Ta2MnFe3 [P63/mmc]
functional: ML-r²SCAN, quasi-harmonic to first order
average linear CTE at 300 K (r2SCAN): 7.3 ppm/K

Al<sub>2</sub>Ca<sub>3</sub>O<sub>6</sub> [R-3c]
functional: ML-r²SCAN, quasi-harmonic to first order
average linear CTE at 300 K (r2SCAN): 11.1 ppm/K

TlFeO₂ [P2₁]
functional: ML-r²SCAN, quasi-harmonic to first order
average linear CTE at 300 K (r2SCAN): 14.1 ppm/K

Mn<sub>2</sub>Lu<sub>6</sub>Ge<sub>5</sub> [P4/mbm]
functional: ML-r²SCAN, quasi-harmonic to first order
average linear CTE at 300 K (r2SCAN): 12.0 ppm/K

Zr<sub>2</sub>Be<sub>6</sub>SiO<sub>12</sub> [P-1]
functional: ML-r²SCAN, quasi-harmonic to first order
average linear CTE at 300 K (r2SCAN): 4.1 ppm/K

CuHf8Ge4Te8 [P1]
functional: ML-r²SCAN, quasi-harmonic to first order
average linear CTE at 300 K (r2SCAN): 10.8 ppm/K

Ca2FeTaO6 [R3]
functional: ML-r2SCAN
average linear thermal expansion coefficient at 300 K: 8.9 ppm/K

Cs<sub>2</sub>SiSe<sub>3</sub> [C2/m]
functional: ML-r²SCAN+rVV10, quasi-harmonic to first order
average linear CTE at 300 K (r2SCAN): 28.0 ppm/K

Zr3TiAu4 [P4mm]
functional: ML-r²SCAN, quasi-harmonic to first order
average linear CTE at 300 K (r2SCAN): 10.2 ppm/K

C₃MnN₁₀WZn₅ [#122]
functional: ML-r2SCAN
average linear thermal expansion coefficient at 300 K: 3.3 ppm/K

Tl7S5 [Cm]
functional: ML-r²SCAN+rVV10, quasi-harmonic to first order
average linear CTE at 300 K (r2SCAN): 19.3 ppm/K

TiFe<sub>2</sub>O<sub>5</sub> [Cmc2<sub>1</sub>]
functional: ML-r²SCAN, quasi-harmonic to first order
average linear CTE at 300 K (r2SCAN): 6.0 ppm/K

Zn<sub>24</sub>Al<sub>15</sub>Sc<sub>16</sub>La<sub>15</sub> [Ima2]
functional: ML-r²SCAN, quasi-harmonic to first order
average linear CTE at 300 K (r2SCAN): 12.3 ppm/K

VTi<sub>2</sub>Ca<sub>3</sub>P<sub>6</sub>O<sub>21</sub> [P2<sub>1</sub>/c]
functional: ML-r²SCAN, quasi-harmonic to first order
average linear CTE at 300 K (r2SCAN): 8.4 ppm/K

Au<sub>3</sub>Zn<sub>2</sub>Mg<sub>2</sub>Ac<sub>3</sub> [P2/m]
functional: ML-r²SCAN, quasi-harmonic to first order
average linear CTE at 300 K (r2SCAN): 15.3 ppm/K

InMg<sub>2</sub>SbN<sub>4</sub> [Pc]
functional: ML-r²SCAN, quasi-harmonic to first order
average linear CTE at 300 K (r2SCAN): 4.6 ppm/K

Co2Hf5N4 [P-3m1]
functional: ML-r²SCAN, quasi-harmonic to first order
average linear CTE at 300 K (r2SCAN): 7.1 ppm/K

Co<sub>2</sub>Ge [Pnma]
functional: ML-r²SCAN, quasi-harmonic to first order
average linear CTE at 300 K (r2SCAN): 14.0 ppm/K

Al<sub>2</sub>Zr<sub>3</sub> [P4/mbm]
functional: ML-r2SCAN
average linear thermal expansion coefficient at 300 K: 7.9 ppm/K

SnB2O5 [P21/c]
functional: ML-r²SCAN, quasi-harmonic to first order
average linear CTE at 300 K (r2SCAN): 4.4 ppm/K

RuHfGe<sub>2</sub> [Pbam]
functional: ML-r2SCAN
average linear thermal expansion coefficient at 300 K: 9.0 ppm/K

La2CoF8 [C2/m]
functional: ML-r²SCAN, quasi-harmonic to first order
average linear CTE at 300 K (r2SCAN): 14.5 ppm/K

Ru<sub>3</sub>LaB<sub>2</sub> [P6/mmm]
functional: ML-r2SCAN
average linear thermal expansion coefficient at 300 K: 8.7 ppm/K

CoMoScB<sub>6</sub> [Pmma]
functional: ML-r²SCAN, quasi-harmonic to first order
average linear CTE at 300 K (r2SCAN): 5.9 ppm/K